Estimates for ideal, clean interfaces

Crystal; Method; Remark; Work of separation [J/m2]
tetragonal Ta₃B₂(100) covered by hexagonal WC(101̄0); estimated r²SCAN+rVV10; -; 5.34
orthorhombic FeAs₂(001) covered by rhombohedral Ni₃C(011̄2); estimated r²SCAN+rVV10; this method failed a lab check: work of separation; 3.22
tetragonal PbTiO₃(210) covered by rhombohedral RbLaS₂(101̄4); estimated r²SCAN+rVV10; -; 1.18
cubic K₃AuO(110) covered by cubic Cu(110); estimated r²SCAN+rVV10; this method failed a lab check: work of separation; 1.23
hexagonal AgCoO₂(101̄0) covered by cubic Ag(110); estimated r²SCAN+rVV10; this method failed a lab check: work of separation; 1.21
Im-3m Fe(100) on F-43m GaP(100); estimated r²SCAN+rVV10; this method failed a lab check: work of separation; 2.92
cubic Li(110) covered by orthorhombic ZrSi₂(001); estimated r²SCAN+rVV10; -; 1.82
rhombohedral Ti₅Al₂C₃(0001) covered by rhombohedral MoB₂(101̄4); estimated r²SCAN+rVV10; -; 4.79
orthorhombic Sr₂GeSe₄(010) covered by cubic BN(100); estimated r²SCAN+rVV10; -; 1.05